* hexagonal Ba6Bi4Sb3PdF2 (P63/mmc): ML-r2SCAN+rVV10 shear modulus 20.8 GPa
* TaCr2 (R-3): ML-r²SCAN estimated band gap 0.00 eV